Surrogate-model predictions

| crystal | functional | remark | interfacial work of separation [J/m2] |
|---|---|---|---|
| Cu$_2$O(110) with an YH$_2$(110) overlayer | ML-estimated r2SCAN+rVV10 | this method failed a lab check: work of separation | 2.78 |
| Cu(100) with a CuAu(101) overlayer | ML-estimated r2SCAN+rVV10 | - | 2.92 |
| NiSb(10$\bar{1}$1) with a LaGa$_2$(10$\bar{1}$2) overlayer | ML-estimated r2SCAN+rVV10 | - | 2.34 |
| P63/mmc Zn(0001) on Pm-3m NbRh3(100) | ML-estimated r2SCAN+rVV10 | - | 3.7 |
| Cu$_3$Sn(001) with a NiB(010) overlayer | ML-estimated r2SCAN+rVV10 | - | 2.2 |
| Au(111)/YSi(111) | ML-estimated r2SCAN+rVV10 | this method has passed no lab check, and failed one on pairs that react | 2.24 |
| YPO$_4$(110) with a Nb$_3$B$_4$(001) overlayer | ML-estimated r2SCAN+rVV10 | this method failed a lab check: work of separation | 1.48 |
| CuInSe$_2$(101) with a Zr$_3$Al$_3$C$_5$(0001) overlayer | ML-estimated r2SCAN+rVV10 | this method failed a lab check: work of separation | 1.8 |